Si3Sn2Te2Se6 (space group I4/mcm); ML-r2SCAN+rVV10 and r2SCAN; electron polaron effective mass 0.60 m0
CaZnGe2P4 (space group I-4); ML-r2SCAN; electron polaron effective mass 0.51 m0